Sr₄IrSn₈ (Pmm2, No. 25) by ML-DFT (r2SCAN) → N(EF) with SOC 0.51 per eV per atom
Mg₃Ni₃PtO₈ (R3̄m, No. 166) by ML-r²SCAN+U → heat capacity per unit mass at constant volume and 298 K 0.50 J g⁻¹ K⁻¹